Task: estimate the ML-r2SCAN+rVV10 result for PrCd(100) [Pm-3m] on top of HfO2(010) [Pbca].
Answer: shortest distance across the interface 2.37 Å

Task: estimate the ML-DFT-r2SCAN result for La2Cu3Si3Ir9Rh7 in Pm.
Answer: maximum integrated spin magnetization within an atomic sphere 0.37 μB